Surrogate-model predictions

ML-hybrid DFT (HSE06) run on 4H-SiC, In_C–F_C (remark: shallow levels aren't counted) finished: E_CBM - E(+1/0) = 1.63 eV
estimated DFT (r2SCAN) run on monoclinic HfO2 in P2_1/c, migration of the aluminum interstitial, monoclinic, q = -1 finished: migration barrier = 2.25 eV
ML-predicted hybrid DFT (HSE06) run on zincblende GaP, defect pair of a vanadium interstitial and a carbon-on-gallium substitution (remark: shallow levels aren't counted) finished: E_CBM - E(+3/+2) = 2.09 eV
estimated DFT (r2SCAN) run on tetragonal TiO2 in I4_1/amd, migration of the selenium interstitial, anatase, q = 0 finished: migration barrier = 1.13 eV
surrogate hybrid DFT (HSE06) run on zincblende GaAs, Na_Ga–N_As finished: binding energy of the complex (neutral defects, energy cost of separating the pair) = 0.96 eV
estimated hybrid DFT (HSE06) run on monoclinic ZrO2, N_i–Nb_Zr finished: binding energy of the complex ((Nb_Zr–N_i)^0 formed from Nb_Zr^+1 + N_i^-1, energy cost of separating the pair) = 0.56 eV
estimated hybrid DFT (HSE06) run on HfZrO4 in Pc, Re on Hf's site next to a vacancy of Zr, an ordered alloy finished: binding energy of the complex ((Re_Hf–V_Zr)^-5 formed from Re_Hf^-1 + V_Zr^-4, energy cost of separating the pair) = -0.28 eV
ML-predicted hybrid DFT (HSE06) run on α-Al2O3 in R-3c, N_i–H_i (remark: shallow levels aren't counted) finished: E_CBM - E(+2/+1) = 5.84 eV
ML-estimated hybrid DFT (HSE06) run on sphalerite ZnTe, Nb_Zn–As_Zn finished: binding energy of the complex ((As_Zn–Nb_Zn)^+1 formed from As_Zn^0 + Nb_Zn^+1, energy cost of separating the pair) = 0.18 eV
ML-predicted hybrid DFT (HSE06) run on wurtzite AlN, Ti_Al–As_N finished: binding energy of the complex (neutral defects, energy cost of separating the pair) = 0.49 eV
ML-predicted hybrid DFT (HSE06) run on β-Ga2O3, Zr_Ga–Nb_Ga (remark: shallow levels aren't counted) finished: E(+2/+1) - E_VBM = 3.17 eV
estimated hybrid DFT (HSE06) run on monoclinic InGaZnO4 in P2/m, Se_O–Li_Ga, chemically ordered alloy (remark: shallow levels aren't counted) finished: E(+4/+2) - E_VBM = 0.67 eV
estimated hybrid DFT (HSE06) run on tetragonal HfSiO4 in I4_1/amd, Ti_Hf–Nb_Hf finished: binding energy of the complex ((Nb_Hf–Ti_Hf)^-3 formed from Nb_Hf^-1 + Ti_Hf^-2, energy cost of separating the pair) = -0.31 eV
estimated hybrid DFT (HSE06) run on C-type Y2O3, Fe_i–Sn_Y finished: binding energy of the complex ((Sn_Y–Fe_i)^+3 formed from Sn_Y^+1 + Fe_i^+2, energy cost of separating the pair) = -0.12 eV
ML-predicted hybrid DFT (HSE06) run on zincblende Si0.5Ge0.5, Sb_Si–Ru_Ge, chemically ordered alloy finished: binding energy of the complex (neutral defects, energy cost of separating the pair) = 0.81 eV
estimated hybrid DFT (HSE06) run on bixbyite In2O3 in Ia-3, Ni_i–Li_i finished: binding energy of the complex (neutral defects, energy cost of separating the pair) = 0.16 eV
ML-hybrid DFT (HSE06) run on wurtzite GaN, P_N–Ba_Ga finished: binding energy of the complex ((Ba_Ga–P_N)^0 formed from Ba_Ga^0 + P_N^0, energy cost of separating the pair) = 0.2 eV
ML-estimated hybrid DFT (HSE06) run on rutile GeO2 in P4_2/mnm, N_i–Te_O (remark: shallow levels aren't counted) finished: E(0/-1) - E_VBM = 2.58 eV
ML-estimated hybrid DFT (HSE06) run on c-Si, H_Si–Ga_Si (remark: shallow levels aren't counted) finished: E(-1/-2) - E_VBM = 0.32 eV
ML-estimated hybrid DFT (HSE06) run on α-quartz SiO2, Cu_i–Na_Si finished: binding energy of the complex ((Na_Si–Cu_i)^-2 formed from Na_Si^-3 + Cu_i^+1, energy cost of separating the pair) = 3.42 eV
surrogate DFT (r2SCAN) run on cubic TiC in Fm-3m, diffusion of the Nb_Ti-V_Ti complex, rock-salt finished: migration barrier = 5.46 eV